Surrogate-model predictions for real and hypothetical materials.

| formula | method | remark | work of separation per unit area [J m⁻²] |
|---|---|---|---|
| La2BiO2(101)/tetragonal YSi2(001) interface | ML-r2SCAN+rVV10 | this method failed a lab check | 1.16 |
| BaAl2O4(0001)/LaYO3(100) interface | ML-r2SCAN+rVV10 | this method failed a lab check | 2.12 |
| HfS2(0001)/CeO2(111) interface | ML-r2SCAN+rVV10 | this method failed a lab check | 0.40 |
| CrB(111)/BAs(110) interface | ML-r2SCAN+rVV10 | this method failed a lab check | 2.32 |
| Pt3Ge2(100)/Ca4P2O(001) interface | ML-r2SCAN+rVV10 | this method failed a lab check | 1.95 |
| Xe(110)/Ag4SiO4(101) interface | ML-r2SCAN+rVV10 | this method failed a lab check | 0.28 |
| BaAgP(0001)/Al4C3(0001) interface | ML-r2SCAN+rVV10 | this method failed a lab check | 0.42 |
| CsAuCl3(001)/BaCu2S2(101) interface | ML-r2SCAN+rVV10 | this method failed a lab check | 0.57 |